# Output of a DFT surrogate (not calculations)

| Compound | Space group | Method | B0 [GPa] |
|---|---|---|---|
| RePd3As4 | Pm | ML-DFT-r2SCAN | 141 |